Machine-learning estimates, not calculations

tetragonal W5Si3(100) with a hexagonal MoC(11-20) overlayer by estimated r2SCAN+rVV10 -> ideal work of separation 2.87 J/m²
Pm-3m YMg(100) on P4/mbm V3B2(100) by estimated r2SCAN+rVV10 -> ideal work of separation 3.2 J/m²
I4/mcm Co2B(110) on C2/m TaSb2(001) by estimated r2SCAN+rVV10 -> ideal work of separation 4.15 J/m²
P-6m2 WC(11-20) on C2/c ZrMo2O8(20-1) by estimated r2SCAN+rVV10 (remark: this method failed a lab check: work of separation) -> ideal work of separation 2.09 J/m²